Estimates from a network trained on simulations for real and hypothetical materials (not simulated directly)

[ML-r2SCAN+rVV10 with HSE06 band edges] Na(110)/TiO₂(101) (rutile structure) interface: Φ_Bn = 0.20 eV
[ML-r2SCAN+rVV10 with HSE06 band edges] Au(001) on CaO(001) (rock salt structure): Φ_Bn = 3.43 eV
[ML-r2SCAN+rVV10 with HSE06 band edges] Zn(0001)/Y₂SiO₅(001) (X2 oxyorthosilicate type) interface: Φ_Bn = 3.01 eV
[ML-r2SCAN+rVV10 with HSE06 band edges] Fe(110)/SiC(112̄0) (4H structure) interface: Φ_Bn = 1.38 eV
[ML-r2SCAN+rVV10 with HSE06 band edges] TiN(001)/BaWO₄(001) (scheelite type) interface: Φ_Bn = 1.02 eV
[ML-r2SCAN+rVV10 with HSE06 band edges] Pb(001)/La₂SiO₅(100) (X1 oxyorthosilicate type) interface: Φ_Bn = 2.79 eV
[ML-r2SCAN+rVV10 with HSE06 band edges] CoAl(110)/ZnTiO₃(0001) (ilmenite type) interface: Φ_Bn = 1.64 eV
[ML-r2SCAN+rVV10 with HSE06 band edges] Na(110)/TiO2-terminated SrTiO₃(001) (cubic perovskite type) interface: Φ_Bn = -0.21 eV
[ML-r2SCAN+rVV10 with HSE06 band edges] Tl(0001) on HfSiO4(100) (zircon structure): Φ_Bn = 2.10 eV
[ML-r2SCAN+rVV10 with HSE06 band edges] Y(0001)/GeO₂(110) (rutile structure) interface: Φ_Bn = 0.30 eV
[ML-r2SCAN+rVV10 with HSE06 band edges] Cu(111)/PbF₂(110) (fluorite type) interface: Φ_Bn = 2.46 eV
[ML-r2SCAN+rVV10 with HSE06 band edges] Ni(001) on ZnTiO3(10−14) (ilmenite structure): Φ_Bn = 1.45 eV
[ML-r2SCAN+rVV10 with HSE06 band edges] Tl(0001)/LiNbO₃(112̄0) (lithium niobate type) interface: Φ_Bn = 0.58 eV
[ML-r2SCAN+rVV10 with HSE06 band edges] Ir(001)/CaO(110) (rock salt type) interface: Φ_Bn = 2.49 eV
[ML-r2SCAN+rVV10 with HSE06 band edges] In(101) on GeO2(100) (rutile structure): Φ_Bn = -0.34 eV
[ML-r2SCAN+rVV10 with HSE06 band edges] Tl(0001) on LaGaO3(120) (orthorhombic perovskite structure): Φ_Bn = 2.04 eV
[ML-r2SCAN+rVV10 with HSE06 band edges] Fe(110) on Mg-ended KMgF3(001) (cubic perovskite structure): Φ_Bn = 4.21 eV
[ML-r2SCAN+rVV10 with HSE06 band edges] Tl(0001)/MgTiO₃(101̄4) (ilmenite type) interface: Φ_Bn = 0.85 eV
[ML-r2SCAN+rVV10 with HSE06 band edges] Tl(0001)/AlF₃(101̄0) (rhombohedral trifluoride type) interface: Φ_Bn = 1.51 eV
[ML-r2SCAN+rVV10 with HSE06 band edges] Ir(001)/TeO₂(101) (paratellurite type) interface: Φ_Bn = 2.12 eV
[ML-r2SCAN+rVV10 with HSE06 band edges] Mo(110)/Pb-terminated PbTiO₃(100) (tetragonal perovskite type) interface: Φ_Bn = 0.69 eV
[ML-r2SCAN+rVV10 with HSE06 band edges] Au(111)/La₂SiO₅(100) (X1 oxyorthosilicate type) interface: Φ_Bn = 3.83 eV
[ML-r2SCAN+rVV10 with HSE06 band edges] CuPd(110)/CaTiO₃(100) (orthorhombic perovskite type) interface: Φ_Bn = 0.45 eV
[ML-r2SCAN+rVV10 with HSE06 band edges] Pt₃Sn(111)/SiC(110) (zinc blende structure) interface: Φ_Bn = 0.87 eV